# Predictions of a model fitted to DFT for materials that may not exist (not simulated directly)

With ML-DFT-HSE06, we obtain for CsRbSc₆In₆(PO₂)₂F₄₀ (Pm, No. 6) an estimated band gap E_g of 5.73 eV.
Calculations on a GaPa₃N₆(001) slab (P2₁2₁2₁, No. 19) with ML-DFT-r2SCAN yield a surface energy of 1.42 J/m^2.
With ML-HSE06 with spin–orbit coupling, we obtain for the junction between Al₀.₉₃₇₅Ga₀.₀₆₂₅As₀.₁₈₇₅Sb₀.₈₁₂₅ and GaSb on a (110) GaSb substrate (remark: this method failed a lab check) a conduction band discontinuity ΔE_c (positive if higher in GaSb) of -0.39 eV.
Calculations on a HfTa₄C₅(231) slab (I4/m, No. 87) with ML-DFT-r2SCAN yield a surface energy of 1.89 J/m^2.
Calculations on Ba5Ni2 (C2/c) with ML-DFT-r2SCAN yield an estimated band gap E_g of 0.00 eV.
Calculations on Ba₃SrTiMn₃O₁₂ (R3̄m, No. 166) with ML-r2SCAN+U yield a valence-band hole effective mass of 2.68 m_e.
With ML-r2SCAN+rVV10, we obtain for the ZrS₂(0001) (P3̄m1)/AlGaAs₂(100) (P4̄m2) [zincblende (110)] interface (remark: this method failed a lab check) a work of separation W_sep of 0.24 J/m^2.
With ML-r2SCAN+rVV10, we obtain for amorphous 95.3ZrO₂–4.7P₂O₅ (mol%) (remark: a learned potential made the glass) a Young's modulus of elasticity of 129 GPa.
With ML-r2SCAN+rVV10, we obtain for Nb(110) on Na2O(111) (antifluorite structure) (remark: this method failed a lab check) a work of separation W_sep of 0.53 J/m^2.
Calculations on K₂BiTh₅O₁₁N (P3̄m1, No. 164) with ML-DFT-HSE06 yield an estimated band gap E_g of 3.25 eV.
With ML-r2SCAN+rVV10, we obtain for the Nb₂B₃(010) (Cmcm)/BiScS₃(010) (Cc) interface (remark: this method failed a lab check) a work of separation W_sep of 2.63 J/m^2.
With ML-r2SCAN with HSE06 band edges, we obtain for Al_Be in Zn₃BeO₄ (Pmn2₁, No. 31) (optimal growth conditions for forming the defect) (remark: further charges may be stable) a ΔH_f (E_F = E_VBM + E_g/2) of -0.88 eV.